Estimates, from a fitted model

# ML-estimated thermal conductivity [W/(m K)]; ML-estimated formation enthalpy [eV/atom]; ML-estimated characteristic Debye temperature [kelvins]; ML-estimated melting point [K]; ML-estimated bulk modulus [gigapascals]
Cs2S3Ti = 0.82 -1.59 177 1163 22.1
B2Cr4CuO16 = 3.09 -1.75 333 833 33.5
Cu0.12Ag2.88SnP7 = 1.42 -0.08 307 990 67
orthorhombic La0.005Sr1.995Ta2O7 (Cmc21) = 1.53 -3.31 401 1939 118
GaKTe2 = 1.27 -0.82 164 1040 19.9
Al3Sc0.4Zr0.6 = 47.6 -0.52 578 1773 95
Rb3Tb10C4Cl21 = 0.89 -2.19 204 1107 32.1
Li3CeSb2 (P-3m1) = 2.28 -0.94 288 1372 42.3
Al2Hg3O6 = 3.63 -1.80 265 1220 104
Co3Cu3Mo = 20.4 0.07 388 1246 190
Ca3GaSb3 = 1.48 -0.92 246 1355 41.3
Ga5Lu3S12 = 2.13 -1.44 286 1392 60
Si0.94Ga0.06 = 25.1 -0.01 561 1322 89
AgErTe2 = 0.92 -0.99 178 1354 46.3
Bi2S7Ti2 = 0.94 -0.92 231 1154 42.3
Be2Bi2Ca = 6.0 -0.25 241 1231 52
LiY0.6Lu0.4F4 = 4.26 -4.05 395 1134 84
K3HoS3 = 1.60 -1.77 237 1315 29.5
Cd4MgTe5 = 1.95 -0.60 161 1245 40.0
BeBi4Te7 = 0.90 -0.24 154 885 36.2
Cr2PtS4 = 3.45 -0.76 325 1470 85
AsCl5 (P63/mmc) = 1.32 -0.58 148 248 7.4
AlDy3K6P6 = 1.32 -0.95 235 1336 33.9
H9GaN3Cl3 = 1.64 -0.69 300 482 18.2